Neural-network predictions for real and hypothetical materials (not calculations):

| Compound | Space group | Case | Method | Remark | Result |
|---|---|---|---|---|---|
| cubic CdTe (110)/rhombohedral YOF (0001) junction | - | - | ML-r2SCAN+rVV10 with HSE06 band edges | - | VBM of CdTe relative to YOF 2.3 eV |
| In4Fe2Ag4Se9S2 | No. 5 | Nb(Ag) defect | ML-HSE06 | further charges may be stable | (+/0) CTL above the VBM 1.1 eV |
| single-layer PdSe2/Pt (110) | - | - | ML-r2SCAN+rVV10 with HSE06 band edges | this method failed a lab check | φBn 1.0 eV |
| amorphous SiO2/HfO2 with a mixed-oxide dipole layer (50% Ag, 50% Tm) | - | - | ML-r2SCAN | a learned potential made the glass; this method failed a lab check; the HfO2 is largely crystalline | gate threshold voltage shift -0.81 V |
| NaBa3SbO6 | No. 167 | - | ML-r2SCAN+rVV10 | - | formation enthalpy -2.6 eV per atom |
| CdPdSn2O7 | No. 63 | - | ML-r2SCAN | without LO-TO splitting | highest-frequency Γ mode without LO–TO splitting 746 cm⁻¹ |
| Zn (0001)/WO3 (010) (monoclinic tungsten trioxide type) | - | - | ML-r2SCAN+rVV10 | this method failed a lab check | interfacial work of separation 0.5 J/m² |
| Zr2AlSiRu2Pt | P4mm | - | ML-r2SCAN | - | bulk modulus K 192 GPa |
| HfZrTi | No. 194 | (10-10) surface | ML-r2SCAN | - | surface energy per unit area 2.0 J/m² |
| Gd3TeRuPt2O13 | Cm | - | ML-HSE06 | - | ε∞ 5.5 |
| SnF3 | No. 204 | - | ML-HSE06 | - | predicted band-gap energy 4.2 eV |
| non-crystalline SiBOxNy (Si:B = 92:8, O:N = 64:36) | - | - | ML-r2SCAN with HSE06's shift | a learned potential made the glass; this method failed a lab check | predicted Tauc-plot optical bandgap 5.3 eV |
| bilayer Li2SeO3 | - | - | ML-r2SCAN+rVV10 | this method failed a lab check | work of adhesion 0.25 J/m² |
| non-crystalline Ta0.51Al0.33Ge0.16O2.09 | - | - | ML-r2SCAN with HSE06's shift | a learned potential made the glass; this method failed a lab check | predicted Tauc-plot optical bandgap 4.9 eV |
| interface of In0.75Ga0.25As with Al0.0625Ga0.9375As, pseudomorphic on In0.125Ga0.875As(001) | - | - | ML-HSE06+SOC | this method failed a lab check | VBM of In0.75Ga0.25As relative to Al0.0625Ga0.9375As 0.2 eV |
| LaPd3Zn9 | No. 12 | - | ML-r2SCAN | - | formation enthalpy -0.4 eV per atom |
| crystalline ScAlC2 gate on Al2O3 | - | - | ML-r2SCAN | a learned potential made the glass | unrelaxed work of separation 3.1 J/m² |
| interface of Ca0.5Pb0.5Zr0.5Hf0.5O3 with LaAl0.5Sc0.5O3, pseudomorphic on SrHfO3(001) | - | - | an ML model of a dielectric-dependent hybrid+SOC | this method failed a lab check | VBM of Ca0.5Pb0.5Zr0.5Hf0.5O3 relative to LaAl0.5Sc0.5O3 0.9 eV |
| NpPuO5 | No. 166 | - | ML-HSE06 | - | predicted band-gap energy 2.2 eV |
| Ba4BiS2 | No. 63 | - | ML-r2SCAN | - | G 16 GPa |
| non-crystalline SiSrYOxNy (Si:Sr:Y = 64:23:13, O:N = 95:5) | - | - | ML-r2SCAN | a learned potential made the glass | formation energy E_f -3.0 eV per atom |
| interface of Sr0.5Pb0.5Hf0.25Ti0.75O3 with CaHfO3, pseudomorphic on NdScO3(001) | - | - | an ML model of a dielectric-dependent hybrid+SOC | this method failed a lab check | VBM of Sr0.5Pb0.5Hf0.25Ti0.75O3 relative to CaHfO3 1.3 eV |
| single-layer α-In2Se3 (tetrahedral In down)/1T-TaSe2 | - | - | ML-r2SCAN+rVV10 | - | unrelaxed work of separation W_sep 0.2 J/m² |
| C20H19Hf | Ibam | - | ML-r2SCAN+rVV10 | - | electron band mass 5 m_0 |